Calculated results with some random noise added

[approximate HSE06] silicon, C_Si-V_Si pair: pair binding energy at total charge 0 = 0.41 eV
[approximate HSE06] cubic Y2O3 (Ia-3), F_O-Si_Y complex: binding energy (positive if they attract) (F_O(0) + Si_Y(-1) → F_O–Si_Y(-1)) = 1.2 eV